Surrogate-model predictions for materials that may not exist (not simulated directly)

compound	space group	functional	bulk modulus [GPa]
MgTiRh2	Fm-3m, #225	ML-DFT-r2SCAN	178
Ba4Nb6O19	I23, #197	ML-DFT-r2SCAN	91
BiHgO2Cl	Pnma, #62	ML-DFT-r2SCAN	43.2
Sc2Ag3Si2	Pbam, #55	ML-DFT-r2SCAN	105
SiBCP	Pmn21, #31	ML-r2SCAN+rVV10	196
CsNa3In4Te8	Cc, #9	ML-r2SCAN+rVV10	19.5
NbSb2	C2/m	ML-DFT-r2SCAN	103
Fe3Al4Ga	P4/mmm, #123	ML-DFT-PBEsol	161
Ag2PS5	Cm, #8	ML-DFT-PBEsol	25.5
CaAuGe	Pnma, #62	ML-DFT-r2SCAN	77
Na3LiNp2Se6	C2/m, #12	ML-r2SCAN+rVV10	36.8
Li2RuPt	P-6m2, #187	ML-r2SCAN+rVV10	126
CaRhPdAl2	P4/nmm	ML-DFT-r2SCAN	102
C11H11NO2	P21	ML-DFT-r2SCAN	11.7
Sc2MgRh3	P-3m1, #164	ML-DFT-r2SCAN	143
V2Ge3	Pmmn, #59	ML-DFT-PBEsol	153